This document contains no calculations or measurements, only machine-learned estimates of what each named method would give. Some random noise has been added.

The ML-predicted HSE06 number for the pair binding energy of the nearest-neighbour configuration of the Zr interstitial and an interstitial Ta atom in silicon (remark: all defects neutral) is about 1.4 eV.
In this work, the segregation energy (final minus initial energy as the dopant leaves the semiconductor interior for the best interface site) for the Mg_Ge substitutional defect placed at the Nb (bcc)-on-Ge(001) interface (remark: an idealized interface) at the ML-predicted r2SCAN level is about -1.92 eV.
Evaluating the work of separation after relaxation for B-ended HfB2(0001) (aluminium diboride structure) coated with Al3Sc(111), with 2.7 atoms/nm² of N at the boundary (remark: not checked against measurements) with ML-predicted r2SCAN gives 2.6 J/m².
We consider the vacancy-dopant cluster CV in Ge (Fd-3m) after capturing Ru at an interstitial site, for which the ML-predicted HSE06 interstitial detachment energy (cost of moving the added interstitial far from the cluster, all species neutral) is 4.5 eV.
Method: ML-predicted r2SCAN+rVV10; property: interfacial work of separation (both surfaces relaxed, impurity retained by the one that binds it more strongly); structure: the Au(111)/IrO2(110) (rutile structure) boundary decorated with 10.0 S atoms per square nanometre (remark: this method has passed no lab check, and failed one on pairs that react); value: about 1.1 J/m².
Turning to one C atom in an interstitial position at the interface of Si(111) with an overlayer of Zn (remark: an idealized interface), the ML-predicted r2SCAN interface segregation energy amounts to -0.9 eV.
Note on the complex formed when an extra H atom between lattice sites joins a dopant-vacancy complex of composition Al3V in Ge (Fd-3m) (remark: all defects neutral): interstitial-to-cluster binding energy with ML-predicted HSE06 is about 2.4 eV.
For the association energy (energy released on pairing, with all species neutral) for O on the Te sublattice with one Zn atom in place of a host Cd atom as its nearest neighbour in CdTe (F-43m), the ML-predicted HSE06 value is about 0.51 eV.
For As occupying one Te site and a single Al atom replacing Zn in adjacent positions in the zinc-blende ZnTe lattice, ML-predicted HSE06 gives the neutral-pair binding energy (positive when the pair is more stable than its separate neutral parts) as about 2.2 eV.
